Surrogate-model predictions

* film of AgAlSe2(101) on SiSe2(010): ML-estimated r2SCAN+rVV10 work of separation per unit area 0.33 J m⁻²
* CuAu(101) on Li2O(111) (antifluorite structure): ML-estimated r2SCAN+rVV10 (remark: this method failed a lab check: a work of adhesion's change between two substrates) interface separation energy 0.68 J m⁻²
* film of NbB2(10-11) on RbSmSe2(10-14): ML-estimated r2SCAN+rVV10 (remark: this method failed a lab check: work of separation) work of separation per unit area 0.93 J m⁻²
* Fd-3m YRh2(110) on Pbcn Rh2O3(001): ML-estimated r2SCAN+rVV10 (remark: this method failed a lab check: work of separation) work of separation per unit area 4.6 J m⁻²
* film of FeRh(100) on Bi2Ir2O7(100): ML-estimated r2SCAN+rVV10 work of separation per unit area 4.16 J m⁻²
* film of W2B(001) on Pt2Si(100): ML-estimated r2SCAN+rVV10 work of separation per unit area 4.74 J m⁻²
* film of HfRu(111) on BaAgP(11-20): ML-estimated r2SCAN+rVV10 (remark: this method failed a lab check: work of separation) work of separation per unit area 2.54 J m⁻²
* film of tetragonal ZrO2(001) on Y3GaO6(110): ML-estimated r2SCAN+rVV10 work of separation per unit area 1.5 J m⁻²
* film of hexagonal CdS(10-10) on HgCdTe2(001) [zincblende (100)]: ML-estimated r2SCAN+rVV10 work of separation per unit area 0.34 J m⁻²
* Pnnm Ti2Se(110) on Pnma Pt2Ge3(100): ML-estimated r2SCAN+rVV10 work of separation per unit area 3.47 J m⁻²
* I4/mmm Mn3Ga(001) on Im-3m Li(100): ML-estimated r2SCAN+rVV10 work of separation per unit area 1.93 J m⁻²
* film of ZrB2(10-11) on La2O2Te(103): ML-estimated r2SCAN+rVV10 (remark: this method failed a lab check: work of separation) work of separation per unit area 1.7 J m⁻²
* film of Ti2Se(100) on Pt(100): ML-estimated r2SCAN+rVV10 work of separation per unit area 4.91 J m⁻²
* film of Ca2Ta2O7(100) on cubic C(110): ML-estimated r2SCAN+rVV10 work of separation per unit area 1.27 J m⁻²
* film of NdB3O6(10-1) on AgCuS(010): ML-estimated r2SCAN+rVV10 work of separation per unit area 0.45 J m⁻²
* Sb(0001) on Mo2N(001) (anti-anatase structure): ML-estimated r2SCAN+rVV10 (remark: this method has passed no lab check, and failed one on pairs that react) interface separation energy 1.46 J m⁻²
* Im-3m Mo(110) on R-3m RbHoSe2(10-14): ML-estimated r2SCAN+rVV10 (remark: this method failed a lab check: work of separation) work of separation per unit area 1.41 J m⁻²
* film of LiTa3O8(110) on TaON(100): ML-estimated r2SCAN+rVV10 work of separation per unit area 0.94 J m⁻²
* Fm-3m TiN(100) on I4/mmm WSi2(101): ML-estimated r2SCAN+rVV10 work of separation per unit area 1.68 J m⁻²
* R-3m Pt2Te3(0001) on P63/mcm Zr5Ge3(0001): ML-estimated r2SCAN+rVV10 work of separation per unit area 1.93 J m⁻²
* film of Ti4O5(001) on Ni3Se2(10-11): ML-estimated r2SCAN+rVV10 work of separation per unit area 1.63 J m⁻²
* film of Cr(111) on Mo3Ga(100): ML-estimated r2SCAN+rVV10 work of separation per unit area 4.68 J m⁻²
* film of ZrTe(10-11) on In(101): ML-estimated r2SCAN+rVV10 work of separation per unit area 1.71 J m⁻²
* film of SnSe(010) (Cmcm) on SrTiO3(100): ML-estimated r2SCAN+rVV10 work of separation per unit area 0.48 J m⁻²
* film of SrTl(100) on Co2MnSi(110): ML-estimated r2SCAN+rVV10 work of separation per unit area 2.11 J m⁻²
* film of WC(10-11) on LaCd(110): ML-estimated r2SCAN+rVV10 work of separation per unit area 2.7 J m⁻²
* film of SrS(100) on PdP2O6(010): ML-estimated r2SCAN+rVV10 work of separation per unit area 0.71 J m⁻²
* film of Co2FeGa(111) on TiSi2(001) (Fddd): ML-estimated r2SCAN+rVV10 work of separation per unit area 4.48 J m⁻²
* film of MgF2(101) on Mg3Sb2(0001): ML-estimated r2SCAN+rVV10 work of separation per unit area 0.69 J m⁻²
* R32 Ni3Se2(10-11) on I4/mmm Ba3In2O6(001): ML-estimated r2SCAN+rVV10 (remark: this method failed a lab check: work of separation) work of separation per unit area 1.07 J m⁻²
* film of ErAuSn(110) on AlGaAs2(112) [zincblende (110)]: ML-estimated r2SCAN+rVV10 work of separation per unit area 1.47 J m⁻²
* La(001) on BeO(11−20) (wurtzite structure): ML-estimated r2SCAN+rVV10 (remark: this method failed a lab check: a work of adhesion's change between two substrates) interface separation energy 0.86 J m⁻²